## strontium zirconium nitride (SrZrN2) (space group I41/amd), Y_Sr center
ML-DFT (r2SCAN) results
remark: further charges may be stable
(+/0) charge transition level above the VBM: 1.23 eV